Learned estimates of DFT results for possibly hypothetical materials (not first-principles results)

When Au2Ir2Ga3 (C2/m) is calculated with ML-DFT (r2SCAN), the ε1 at 633 nm is -0.5.